ML-r²SCAN with HSE06's shift gives amorphous As$_8$Sb$_{24}$Te$_{37}$S$_{31}$ (remark: a learned potential made the glass; this method failed a lab check) a predicted optical band gap (Tauc) of 0.85 eV.

ML-r²SCAN with HSE06 band edges predicts that a K$_\text{Ba}$ center in Ba$_2$CaWO$_6$ (space group I4/m, no. 87) (at the chemical potential limit most favorable to the defect) (remark: further charges may be stable) has a defect formation enthalpy with the Fermi energy at midgap of -0.08 eV.